Surrogate-model predictions

| formula | method | remark | work of separation [J/m²] |
|---|---|---|---|
| hexagonal TaB2(0001) on top of cubic Rb2PbCl6(111) | surrogate r2SCAN+rVV10 | this method failed a lab check: work of separation | 2.4 |
| AlB2-type YSi2(10-11) on top of scheelite CaWO4(001) | surrogate r2SCAN+rVV10 | this method failed a lab check: work of separation | 0.54 |
| cubic Nb3Ge(100) on top of fcc Ag(110) | surrogate r2SCAN+rVV10 | - | 2.78 |
| C15 LuIr2(100) on top of rhombohedral GeSb2Te4(0001) | surrogate r2SCAN+rVV10 | this method failed a lab check: work of separation | 1.59 |